Machine-learning estimates for real and hypothetical materials (not first-principles results)

ML-r2SCAN+rVV10 run on Fm-3m Ag(110) on P-421m BaS3(100), fit 2 (remark: this method failed a lab check) finished: interface separation energy = 1.01 J/m^2
ML-DFT-r2SCAN run on Hf2MoSb (hafnium molybdenum antimonide) (space group #123) finished: ħω_p = 4.25 eV